Estimates, from a fitted model

For each compound: ML-estimated linear thermal expansion coefficient [10⁻⁶/K]; ML-estimated Debye temperature θ_D [kelvin]; ML-estimated bulk modulus B [GPa]
monoclinic Mg1.6V2Cu1.4O8 (P21/c, #14): 8.1, 505, 93
As6.4Sb1.6S8.1: 24.7, 188, 16.3
Al3GeC2: 8.0, 656, 141
AgGa5S8: 8.3, 287, 48.5
cubic Rh0.9Pt0.1 (Fm-3m, #225): 8.7, 426, 259
hexagonal FB2 (P6/mmm, #191): 16.6, 576, 34.6
In2.01SiO4.43F1.7H0.3: 8.3, 427, 117
Ga3Li: 21.8, 310, 54
potassium calcium bromide (KCaBr3): 32.5, 176, 18.5
Sb1.9Bi0.1Se3: 18.5, 176, 31.9
SmTe13: 18.8, 158, 27.9
Mn0.1Nb2.9Sn: 9.8, 253, 162
Y0.16Al0.84H2.9: 11.5, 630, 41.6
Ni0.68Au0.32: 13.8, 290, 179
CrBe3N3: 9.0, 974, 209
Al23Ce6: 14.2, 372, 78
hexagonal Ti0.7Fe2.3 (P63/mmc, #194): 11.1, 453, 167
SrSb4Au2: 16.3, 154, 54